Estimated by a model fitted to DFT

m-ZrO2, complex of a Be_Zr substitution and a Te atom occupying an O site; surrogate HSE06; energy released by the reaction Be_Zr(-2) + Te_O(0) → Be_Zr–Te_O(-2) 1.83 eV
zinc-blende GaAs, Hf substituting for Ga directly beside a single Nb atom replacing Ga; surrogate HSE06; binding energy for Hf_Ga(+1) + Nb_Ga(+1) → Hf_Ga–Nb_Ga(+2) -0.18 eV
monoclinic HfO2 (P21/c), single Mo atom replacing Hf with substitutional Ta on the Hf site as its nearest neighbour; surrogate HSE06; binding energy of the +3 complex -0.33 eV
wurtzite GaN, first-neighbour pair formed by Ca at a site normally held by Ga and one Y atom in place of a host Ga atom; estimated HSE06; charge-neutral pair binding energy -0.01 eV
h-BN, V_B vacancy beside Y replacing a B atom; ML-HSE06 (remark: shallow levels aren't counted); transition level above valence band (0/-1) 2.58 eV
β-Si3N4, C on the Si sublattice adjacent to the C_Si substitutional defect; surrogate HSE06 (remark: shallow levels aren't counted); thermodynamic -2/-4 level above the valence band 4.86 eV
4H-SiC, nearest-neighbor pair of a Mn atom at an interstitial site and Zn at a Si site; surrogate HSE06 (remark: shallow levels aren't counted); 0/-1 ionization level above the VBM 2.18 eV
HfSiO4 (I41/amd), B migration by the interstitial mechanism, zircon-type, charge +1; estimated HSE06; hopping barrier for long-range diffusion 1.43 eV
wurtzite ZnO (P63mc), first-neighbour pair formed by the Y-on-Zn substitution and the Zn_i defect; ML-HSE06; Fermi-level-dependent binding energy at the valence band's top -0.9 eV
2H-WS2 (P63/mmc), F on S's site next to interstitial vanadium (V, which isn't a vacancy); ML-estimated HSE06 hybrid DFT (remark: shallow levels aren't counted); E_CBM - E(+/0) 0.55 eV
rutile GeO2 (P42/mnm), nearest-neighbor pair of a Fe atom at an interstitial site and As on the Ge site; ML-estimated HSE06; complex binding energy with E_F at the conduction band's bottom 1.06 eV
garnet Y3Al5O12, +5 state of interstitial Nb atoms; ML-estimated HSE06; migration barrier 1.66 eV
α-Al2O3 (R-3c), first-neighbour pair formed by Cr at an interstitial site and Sn on the Al sublattice; surrogate HSE06; binding energy for Sn_Al(+1) + Cr_i(+2) → Sn_Al–Cr_i(+3) -0.84 eV
silicon, V_Si-Cu_i pair; ML-predicted HSE06; pair binding energy at total charge +1 1.22 eV
C (Fd-3m), complex of boron replacing a carbon atom and a hydrogen interstitial; estimated HSE06; binding energy associated with B_C(-1) + H_i(0) → B_C–H_i(-1) -0.21 eV
crystalline InGaZnO4, with Ga and Zn ordered in rows, Be on the Ga site next to a Na atom occupying a Zn site; ML-predicted HSE06; binding energy (positive if they attract) (Be_Ga(0) + Na_Zn(-1) → Be_Ga–Na_Zn(-1)) 0.37 eV
AlAs (F-43m), Ba hopping via vacancies, zinc-blende, on Al's site, paired with a vacancy of Al, charge -4; estimated HSE06; migration barrier 2.39 eV
molybdenite (MoS2) (P63/mmc), nearest-neighbor pair of scandium on the molybdenum site and arsenic on the sulfur site; ML-HSE06; binding energy evaluated at the conduction band's bottom -0.96 eV
β-Ga2O3, nitrogen substituting for oxygen paired with rhenium substituting for gallium; estimated HSE06; charge-neutral pair binding energy 1.89 eV
zinc-blende ZnS, +1 state of interstitially diffusing I; ML-predicted r2SCAN; migration barrier 0.78 eV
wurtzite AlN, Mo_Al substitution paired with an O atom occupying a N site; ML-estimated HSE06; pair binding energy at total charge -2 1.77 eV
zinc-blende InP (F-43m), interstitial Li atom immediately neighbouring O at a site normally held by P; estimated HSE06 (remark: shallow levels aren't counted); +2/+1 thermodynamic level (from VBM) 0.79 eV